Learned estimates of DFT results for real and hypothetical materials:

BiOCl(001) (P4/nmm) covered by NaLuS<sub>2</sub>(0001) (R-3m)
functional: ML-r2SCAN+rVV10
remark: this method failed a lab check
ideal work of separation (W<sub>sep</sub>): 0.27 J/m2

CaPtF<sub>6</sub>(01-12) (R-3) covered by CaPtO<sub>3</sub>(010) (Cmcm)
functional: ML-r2SCAN+rVV10
remark: this method failed a lab check
ideal work of separation (W<sub>sep</sub>): 1.50 J/m2

Sb<sub>2</sub>Te<sub>3</sub>(0001) (R-3m) covered by Li(110) (Im-3m)
functional: ML-r2SCAN+rVV10
remark: this method failed a lab check
ideal work of separation (W<sub>sep</sub>): 1.27 J/m2

PbClF(001) (P4/nmm) covered by MnAs(10-10) (P6<sub>3</sub>/mmc), lattice match 2
functional: ML-r2SCAN+rVV10
remark: this method failed a lab check
ideal work of separation (W<sub>sep</sub>): 0.24 J/m2